A fitted model's guesses for real and hypothetical materials (not calculations).

| compound | symmetry | case | method | result |
|---|---|---|---|---|
| trigonal Y2InFeO6 | P-3m1, No. 164 | - | ML-DFT (r2SCAN) | Poisson's ratio (μ) 0.324 |
| monoclinic CuAg8Co2 | C2/m, No. 12 | - | ML-DFT (r2SCAN) | interband imaginary permittivity ε″ at 1.5 eV 18.3 |
| orthorhombic NaS3 | Imm2, No. 44 | - | ML-r2SCAN and HSE06 | maximum longitudinal piezoelectric voltage coefficient g_33* 223 mV m/N |
| triclinic Cu6As4Se9 | P1, No. 1 | - | ML-r2SCAN+rVV10 | calculated density 5.64 g/cm3 |
| cubic ZnCo4S8 | F-43m, No. 216 | - | ML-DFT (r2SCAN) | interband imaginary permittivity ε″ at 5 eV 5.08 |
| trigonal Ca3C6P2 | P-3m1, No. 164 | - | ML-DFT (r2SCAN) | imaginary dielectric function ε_2(633 nm) 3.1 |
| rhombohedral Mn3ZnCd8S12 | R-3, No. 148 | at a temperature of 300 K | ML-DFT (r2SCAN) | 50% thermal conductivity accumulation frequency 28.8 1/cm |
| orthorhombic MgSiO3 | P2_12_12_1, No. 19 | - | ML-hybrid DFT (HSE06) | estimated minimum vertical gap between the valence and conduction bands 6.76 eV |
| tetragonal KMn2Ge2H | P4/mmm, No. 123 | - | ML-DFT (r2SCAN) | absorption cross section per unit volume of a small sphere in water from 400 to 700 nm 14.9 μm²/μm³ |
| monoclinic CsTl2InCl4 | P2/m, No. 10 | - | ML-r2SCAN+rVV10 | conduction-band effective mass along c 0.38 mₑ |
| hexagonal MoZn3 | P6_3/mmc, No. 194 | - | ML-DFT (r2SCAN) | DOS spin polarization at E_F -2 % |
| orthorhombic MnFeNiGeC | Cmcm, No. 63 | - | ML-DFT (r2SCAN) | shear sound velocity 3.13 km/s |